These calculated values have been blurred a little, so none is exact

When Ni at an interstitial site next to Bi at a site normally held by Si in diamond cubic Si (Fd-3m) is calculated with approximate HSE06, the binding energy in the neutral charge state is -0.07 eV.

When Ag in interstitial configuration, q = +1 in Al2O3 (R-3c) (corundum) is calculated with approximate r2SCAN, the migration barrier (within the (0 0 1) plane) is 1.56 eV.

We ran approximate HSE06 on the first-neighbour pair formed by one F atom in place of a host O atom and the O vacancy in HfO2 (Pca21) and found that its E(+1/0) − E_VBM is 4.97 eV.

We ran approximate HSE06 on interstitial F next to the N_O substitutional defect in α-quartz SiO2 (remark: N_O–F_i can rearrange into a lower defect) and found that its transition level above valence band (0/-1) is 4.53 eV.